Estimates from a network trained on simulations for known or invented materials:

With ML-r²SCAN+rVV10 with HSE06 band edges, we obtain for YSF(0001) contacted by WN(10-10) (remark: this method failed a lab check) an n-type SBH of 1.43 eV.
With ML-HSE06+SOC, we obtain for Al0.125Ga0.875As/Al0.5Ga0.5As0.625Sb0.375 on GaSb(001) (remark: this method failed a lab check) a VBM of the first layer relative to the second layer of 0.05 eV.
Calculations on the Ba3Cd2 (100) surface (P4/mbm) with ML-r2SCAN yield a work function of 2.40 eV.
With an ML model of a dielectric-dependent hybrid+SOC, we obtain for Ba0.5Ca0.5TiO3/AgTaO3 on SrTiO3(001) (remark: this method failed a lab check) a VBM of the first layer relative to the second layer of -0.36 eV.